Approximate values from a learned model (not simulated directly).

crystalline RuV on amorphous Al2O3 with 4.5 O/nm² between them
functional: ML-r²SCAN
remark: a learned potential made the glass
work of separation with slabs frozen at the interface geometry: 2.22 J m⁻²

CoNiO₇V₂ in No. 9
functional: ML-HSE
predicted bandgap: 3.23 eV

(112̄0) BiLi₂TeY surface in No. 166
functional: ML-r²SCAN
ionization potential: 4.11 eV

Hf in No. 194, dilute limit of Zr doping
functional: ML-r²SCAN
dissolution energy from the elemental solute: 0.12 eV

Pd3VP2 in I4mm
functional: ML-r²SCAN
bulk elastic modulus: 158 GPa

Cl₂FGaO₃S in No. 1
functional: ML-r2SCAN+rVV10
remark: without LO-TO splitting
highest phonon wavenumber at q = 0 (without LO–TO splitting): 1234 1/cm

Pmmn Ag3Sn(001) on Pnma ZrGe(001), fit 2
functional: ML-r2SCAN+rVV10
remark: this method failed a lab check
separation work: 1.76 J m⁻²

amorphous Ni80Ge20 oxide
functional: ML-r²SCAN
remark: a learned potential made the glass
static k value: 11.3

(211) AgAl₃ surface in No. 221
functional: ML-GGA-PBEsol
work function: 4.22 eV

I-42m Cu2CdSiTe4(110) on P-3m1 MgBr2(0001)
functional: ML-r2SCAN+rVV10 with HSE06 band edges
ΔEv (film relative to the substrate): 2.98 eV

amorphous Si58B28Ti14 oxide
functional: ML-r²SCAN
remark: a learned potential made the glass
static k value: 4.54

YRh₂(111)/Li₂Se(111) interface
functional: ML-r2SCAN+rVV10 with HSE06 band edges
remark: this method failed a lab check
electron barrier height: 0.81 eV